Learned estimates of DFT results for possibly hypothetical materials.

crystal; symmetry; functional; remark; result
Zr2TiC2; Pmmn; ML-r²SCAN; -; electronic DOS g(E_F) 0.379 per eV per atom
Ba3VS; Pm-3m; ML-r²SCAN+rVV10; probably metallic, and in good metals electrons carry most of the heat; κ_L,min 0.323 W/m·K
ScMg4Al; C2/m; ML-r²SCAN; -; largest principal plasma frequency 5.08 eV
Al4V2O11; P-1; ML-r²SCAN shifted to the HSE06 gap + spin-orbit coupling; -; predicted absorption threshold measured from the band-gap energy 0.079 eV
SrLa3SbTe4; R3; ML-r²SCAN; -; calculated density 5.74 g/cm^3
Ca2Zn8GaCu2Au3; Pmn2_1; ML-r²SCAN; -; C13 64 GPa
Ba5P8; C2/m; ML-r²SCAN; -; effective mass of the hole polaron 1.02 mₑ
LiCoF4; P21/c; ML-r²SCAN; -; gap to the next-higher conduction band in the same spin channel 0.01 eV
NaYSiS4; P2_1; ML-r²SCAN and r²SCAN+rVV10; -; maximum polar-mode LO frequency ω_LO 609 cm-1
Sn5AsSe4; I4; ML-r²SCAN+rVV10; -; reflectance at 650 nm 62.9 %
Rh7Ni4Pt; P-1; ML-r²SCAN; -; product of resistivity and mean free path 8.0 ×10⁻¹⁶ Ω m²
CsNaIn2Cl4; P2/m; ML-r²SCAN+rVV10; -; E(VB) − E(VB−1) 0.687 eV
TaAl2Ge; I4/mmm; ML-GGA-PBEsol; -; electronic DOS g(E_F) 0.416 per eV per atom
Nb2SO4; C2/c; ML-HSE; -; refr. index 2.53
Mn3Pd; Fm-3m; ML-r²SCAN; -; universal anisotropy factor A_U 6.5
RbBiSiO4; P2_1/m; ML-HSE; -; predicted E_g (direct) 4.82 eV